Neural-network predictions for real and hypothetical materials

crystal	theory	remark	formation energy [eV/atom]
non-crystalline Ta0.92Y0.08O2.01N0.27	ML-r²SCAN	a learned potential made the glass	-2.63
non-crystalline Sc2O3-TiO2 (molar ratio 78.6:21.4)	ML-r²SCAN	a learned potential made the glass	-3.37
amorphous La47Ni45Al8 oxide	ML-r²SCAN	a learned potential made the glass	-2.81
non-crystalline SiO2-La2O3 (molar ratio 72.6:27.4)	ML-r²SCAN	a learned potential made the glass	-3.30
non-crystalline Se62Ga22Ge9Sn7	ML-r2SCAN+D3	a learned potential made the glass	-0.43
non-crystalline Ga0.86Sc0.14O0.75N0.5	ML-r²SCAN	a learned potential made the glass	-1.75
amorphous Ge11Ga11S78	ML-r2SCAN+D3	a learned potential made the glass	-0.20
non-crystalline SrO-La2O3-Al2O3 (molar ratio 60.1:21:18.9)	ML-r²SCAN	a learned potential made the glass	-3.21